Estimates, from a fitted model

ML-estimated CTE [10⁻⁶/K]:
CeSClO4 13
TbWC1.8N0.2 6.6
ScO 12
Br3N 36
Ti$_6$Si$_2$Ge 10
Cd2Sb4Te3Se5 16
Dy$_2$NS 10
Fe0.4Co0.6 9
Sr$_2$NiO$_3$ (strontium nickel oxide) 13
K$_2$Si$_8$O$_{17}$ 9
Na$_3$Bi$_2$F$_9$ (sodium bismuth fluoride) 25
Mn$_3$Al$_2$(SnO$_4$)$_3$ 6.5
Ti$_6$Si$_2$O 10
KNaO (potassium sodium oxide) 29
Sb$_{0.98}$Mn$_2$Bi$_{0.02}$ [P4/nmm, No. 129] 33